Predictions of a model fitted to DFT for materials that may not exist (not first-principles results):

Crystal, Method, Interface energy [J/m²]
"ZrVSi contact on silicon (110), with interfacial B", ML-r²SCAN, 0.7